Surrogate-model predictions

Crystal & Symmetry & System & Functional & Result \\
\hline
o-hafnium dioxide & Pca2_1 & Ta(Hf)-Te(O) associate & ML-estimated HSE & complex binding energy for neutral defects (positive if bound) 0.71 eV \\
wurtzite aluminium nitride & P6_3mc & B(Al)-P(Al) associate & ML-HSE & complex binding energy for B(Al)× + P(Al)′′ -> (B(Al)–P(Al))′′ (positive if bound) 0.77 eV \\
sapphire (aluminium oxide) & - & Ge(Al)-Cu(i) associate & ML-estimated HSE & complex binding energy for neutral defects (positive if bound) 3.66 eV \\
4H-SiC & P63mc & Zn on Si's site next to interstitial N & ML-HSE & complex binding energy for Zn(Si)′′ + N(i)× -> (Zn(Si)–N(i))′′ (positive if bound) 0.39 eV \\
diamond cubic Si & Fd-3m & Ge on Si's site next to interstitial vanadium (V, which isn't a vacancy) & surrogate HSE & complex binding energy for Ge(Si)× + vanadium(i)• -> (Ge(Si)–vanadium(i))• (positive if bound) 0.06 eV \\
baddeleyite (zirconium oxide) & - & Al(Zr)-Na(Zr) associate & surrogate HSE & complex binding energy for Al(Zr)′ + Na(Zr)′ -> (Al(Zr)–Na(Zr))′′ (positive if bound) 1.01 eV \\
cubic carbon & Fd-3m & P(C)-Co(i) associate & surrogate HSE & complex binding energy for P(C)• + Co(i)• -> (P(C)–Co(i))•• (positive if bound) -1.5 eV \\
wurtzite gallium mononitride & - & Cu(Ga)-Zn(Ga) associate & ML-HSE & complex binding energy for Cu(Ga)× + Zn(Ga)× + h⁺ -> (Cu(Ga)–Zn(Ga))• (positive if bound) 0.45 eV \\
germanium-I & - & Ga(Ge)-Zn(Ge) associate & surrogate HSE & complex binding energy for Ga(Ge)′ + Zn(Ge)′′ + h⁺ -> (Ga(Ge)–Zn(Ge))′′ (positive if bound) -0.38 eV \\
zinc blende indium monophosphide & - & S(P)-Y(In) associate & ML-estimated HSE & complex binding energy for Fermi level at the valence band maximum (positive if bound) 0.15 eV \\
beta-trisilicon tetranitride & - & O(N)-Zr(Si) associate & estimated HSE & complex binding energy for O(N)′ + Zr(Si)′′ -> (O(N)–Zr(Si))′′′ (positive if bound) 1.49 eV \\
zinc blende gallium monophosphide & - & C(Ga)-Si(Ga) associate & ML-HSE & complex binding energy for C(Ga)• + Si(Ga)• -> (C(Ga)–Si(Ga))•• (positive if bound) -0.26 eV \\